Compound & Symmetry & Functional & κ$_L$ (avg., isotopically pure, 300 K, r2SCAN-BTE) [W/m·K] \\
\hline
Sr5Nb2O10 & Cmc21 & ML-r2SCAN meta-GGA & 1.45 \\
Sr$_4$Ni$_3$O$_{10}$ & P2$_1$/c & ML-r2SCAN meta-GGA & 2.21 \\